Surrogate-model predictions

Compound & Space group & System & Theory & Remark & Result \\
\hline
indium gallium zinc oxide & P2/m, #10 & V$_{\mathrm{In}}$–O$_{\mathrm{i}}$, alloy in an ordered configuration & ML-predicted HSE06 & shallow levels aren't counted & transition level above valence band (+1/-1) 1.19 eV \\
wurtzite beryllium monoxide & - & C$_{\mathrm{Be}}$–C$_{\mathrm{Be}}$ & estimated HSE06 & - & binding energy (positive if they attract) (C_Be(-2) + C_Be(-2) → C_Be–C_Be(-4)) 3 eV \\
HfZrO4 & Pc & Na on Zr's site next to interstitial C, an ordered alloy & ML-HSE06 & - & binding energy (positive if they attract) (Na_Zr(-3) + C_i(-2) → Na_Zr–C_i(-5)) -0.44 eV \\
4H-carborundum & P6$_{3}$mc, #186 & Pd$_{\mathrm{Si}}$–V$_{\mathrm{C}}$ & estimated HSE06 & - & binding energy (positive if they attract) (Fermi level at the valence band's top) 1.48 eV \\